## Bi$_2$Zr$_4$O$_{11}$ (space group C2/c), H interstitial ($\mathrm{H_{i}}$)
ML-DD-RSH-CAM results
remark: further charges may be stable
(0/1-) defect level above the top of the valence band: 4.25 eV

## Rb2ZnGeS4 (space group I-42m), Rb vacancy (V_{Rb})
ML-DD-RSH-CAM results
remark: further charges may be stable
(0/1-) defect level above the top of the valence band: 1.06 eV

## Ba$_3$SnGe$_3$Se (space group C2/m), Cl substituting for Se (ClSe)
ML-r2SCAN+rVV10 with HSE06 band edges results
remark: further charges may be stable
(0/1-) defect level above the top of the valence band: 1.04 eV

## BeSnAs$_2$ (space group I$\bar{4}$2d), Li substituting for Be (LiBe)
ML-DFT-HSE06 results
remark: further charges may be stable
(0/1-) defect level above the top of the valence band: 0.03 eV

## SrZnF$_4$ (space group Cmc2$_1$), F self-interstitial ($\mathrm{F_{i}}$)
ML-DFT-HSE06 results
remark: further charges may be stable
(0/1-) defect level above the top of the valence band: 1.22 eV

## K3In2As3 (space group P21/m), interstitial In
ML-DFT-HSE06 results
remark: further charges may be stable
(0/1-) defect level above the top of the valence band: 1.18 eV

## Rh$_3$Ir$_5$Sb$_8$Se$_6$S$_2$ (space group R3), Mg substituting for Sb (MgSb)
ML-r2SCAN with HSE06 band edges results
remark: further charges may be stable
(0/1-) defect level above the top of the valence band: 0.04 eV

## BeAs2 (space group C2/c), Ge on As's site
ML-DD-RSH-CAM results
remark: further charges may be stable
(0/1-) defect level above the top of the valence band: 0.05 eV

## SrTa2N4 (space group Pnma), Ta vacancy
ML-r2SCAN with HSE06 band edges results
remark: further charges may be stable
(0/1-) defect level above the top of the valence band: 1.12 eV

## double perovskite Ca$_3$TeO$_6$, Fe substituting for Te (FeTe)
ML-DFT-HSE06 results
remark: further charges may be stable
(0/1-) defect level above the top of the valence band: 1.02 eV

## Ca3Al2N4 (space group C2/c), Mg on Al's site
ML-r2SCAN with HSE06 band edges results
remark: further charges may be stable
(0/1-) defect level above the top of the valence band: 0.63 eV

## MgAlAsS (space group R3m), Ge substituting for As (GeAs)
ML-r2SCAN with HSE06 band edges results
remark: further charges may be stable
(0/1-) defect level above the top of the valence band: 1.05 eV

## Cd$_2$SiAs$_4$ (space group P1), Sb substituting for Cd (SbCd)
ML-r2SCAN with HSE06 band edges results
remark: further charges may be stable
(0/1-) defect level above the top of the valence band: 0.93 eV

## CaTaSbO$_6$ (space group P$\bar{3}$1c), In substituting for Ca (InCa)
ML-r2SCAN with HSE06 band edges results
remark: further charges may be stable
(0/1-) defect level above the top of the valence band: 4.00 eV

## GaAlAs$_2$ (space group P$\bar{4}$m2), Zn substituting for Ga (ZnGa)
ML-r2SCAN with HSE06 band edges results
remark: further charges may be stable
(0/1-) defect level above the top of the valence band: 0.02 eV

## SmOF (space group R-3m), interstitial O
ML-r2SCAN with HSE06 band edges results
remark: further charges may be stable; 4f levels left out
(0/1-) defect level above the top of the valence band: 2.29 eV